Surrogate-model predictions for real and hypothetical materials (not calculations)

[ML-r2SCAN+rVV10 shifted to the HSE06 gap] K3Pb2PaS6 (space group C2/m): birefringence at long wavelengths = 0.23
[ML-r2SCAN+rVV10 shifted to the HSE06 gap] CsYH2Cl8 (space group C2/m, No. 12): birefringence at long wavelengths = 0.19
[ML-r2SCAN+rVV10 shifted to the HSE06 gap] In2Ga6Ge3S13 (space group P-1, No. 2): birefringence at long wavelengths = 0.09
[ML-r2SCAN+U shifted to the HSE06 gap] KMg2VPd2F13 (space group P2_1/m, No. 11): birefringence at long wavelengths = 0.10
[ML-r2SCAN+rVV10 shifted to the HSE06 gap] Ba5In4Te4S7 (space group Imm2): birefringence at long wavelengths = 0.14
[ML-r2SCAN+rVV10 shifted to the HSE06 gap] C6H9Cl3O3 (space group P21): birefringence at long wavelengths = 0.10
[ML-r2SCAN shifted to the HSE06 gap] CuSiAsO (space group R3m): birefringence at long wavelengths = 0.24
[ML-r2SCAN+rVV10 shifted to the HSE06 gap] Na2CaZrSe4 (space group P2/m, No. 10): birefringence at long wavelengths = 0.3
[ML-r2SCAN shifted to the HSE06 gap] Na4BeAlGe4O12Cl (space group I-4, No. 82): birefringence at long wavelengths = 0.006
[ML-r2SCAN+rVV10 shifted to the HSE06 gap] FrSrYTeS5 (space group P2_12_12_1, No. 19): birefringence at long wavelengths = 0.16
[ML-r2SCAN+rVV10 shifted to the HSE06 gap] CH2N4 (space group P1, No. 1): birefringence at long wavelengths = 0.3
[ML-r2SCAN+rVV10 shifted to the HSE06 gap] Cs2CaGe2S4 (space group C2/m, No. 12): birefringence at long wavelengths = 0.4
[ML-r2SCAN shifted to the HSE06 gap] Tl(CH3ON)2(HCO2)3 (space group C2): birefringence at long wavelengths = 0.11
[ML-r2SCAN+rVV10 shifted to the HSE06 gap] AgBiGe2S6 (space group C2/c): birefringence at long wavelengths = 0.13
[ML-r2SCAN shifted to the HSE06 gap] MnCu2GeSe3S (space group C2/c, No. 15): birefringence at long wavelengths = 0.18
[ML-r2SCAN+rVV10 shifted to the HSE06 gap] NaZrH2Br8 (space group P-1, No. 2): birefringence at long wavelengths = 0.20